At the ML-DFT (r2SCAN) level, a dilute Cu dopant in Sn (Fd-3m) shows a dissolution energy from the elemental solute of 1.29 eV. According to ML-r2SCAN+rVV10, monolayer GaSe on Ir(110) has an unrelaxed work of adhesion of 1.27 J/m2. According to ML-DFT (r2SCAN), Ti5N4 (P-3m1) has a heat of formation of -1.80 eV per atom. At the ML-hybrid DFT (HSE06) level, the (001) surface of BaNi(PO4)F (P212121) (from the bulk band edges) shows an E_vac − E_VBM of 6.43 eV. According to ML-DFT (r2SCAN), a neutral Nb-site vacancy in Ba2NbN3 (C2/c) (μ_Nb at the Nb-rich limit) has an E_form of 7.60 eV. At the ML-HSE06+D3 level, HfTh2Se6 (P-3m1) shows an estimated E_g of 1.77 eV. According to ML-DFT (PBEsol), Ca8PaAl6 (Cmmm) has a room-temperature resistivity of 72 μΩ·cm. According to ML-DFT (r2SCAN), one samarium and one silicon atom with their lattice sites swapped in YSm2Si2 (I4/mmm) (charge: 0) has a formation energy of a pair of neighbouring anti-site defects of 3.74 eV. At the ML-DFT (r2SCAN) level, the (20-1) surface of CeCa6Ag2 (C2/m) shows a specific surface energy of 0.53 J/m2. At the ML-DFT (r2SCAN) level, Li2Ni3O5 (R-3m) shows a shear modulus of 87 GPa. According to ML-DD-RSH-CAM, an As-for-Te substitution in In2Te5 (C2/m) (remark: further charges may be stable) has a (+/0) thermodynamic transition level above the valence band edge of 0.20 eV. At the ML-DFT (r2SCAN) level, ScBi3IrO9 (Cmce) shows a B_0 of 130 GPa.